Rough figures, taken from calculations and perturbed at random.

Here the hole barrier from the lower sheet into the upper for BiClTe on GaS (remark: this method failed a lab check: barrier for holes) is given by approximate r2SCAN+rVV10 with HSE06 band edges as about -1.17 eV.
With the approximate hybrid DFT (HSE06) functional, the binding energy (positive if they attract) (Fermi level at the conduction band's bottom) for the S_As–S_As pair in CuAu-I ordered In0.5Ga0.5As (atomically ordered alloy) works out to -0.3 eV.
Approximate PBE0 predicts the transition level above valence band (+3/+1) for the S_O–Ti_Ga pair in beta-Ga2O3 (C2/m) to be about 1.7 eV.
In the case of migration of the Ga interstitial in ordered Hf0.5Zr0.5O2 (Pc, ordered ferroelectric, triply positive), the upper bound on the migration barrier (in all three dimensions) from approximate DFT (r2SCAN) is 3.69 eV.
For the Ca_Ga–V_Ga pair in β-Ga2O3 (remark: Ca_Ga–v_Ga(0) can rearrange into a lower defect; Ca_Ga–v_Ga can rearrange into a lower defect; v_Ga can rearrange into a lower defect), approximate hybrid DFT (HSE06) gives the binding energy (positive if they attract) (between neutral defects) as 2.6 eV.
The entry for the Be_Si–F_C pair in 4H-CSi records the approximate hybrid DFT (HSE06) transition level below conduction band (+1/-1) as 0.73 eV.
Entry for the 2D heterostructure WTeSe/Bi2Se3 (remark: unreliable, as it has next to no gap): approximate r2SCAN+rVV10 with HSE06 band edges electron barrier from the lower sheet into the upper = 0.94 eV.
